crystal  method  remark  electron barrier [eV]
gallium selenide monolayer/cobalt disilicide (110) interface  ML-r2SCAN+rVV10 with HSE06 band edges  this method failed a lab check  0.96
zirconium nitride chloride monolayer/chromium (110) interface  ML-r2SCAN+rVV10 with HSE06 band edges  this method failed a lab check  -0.08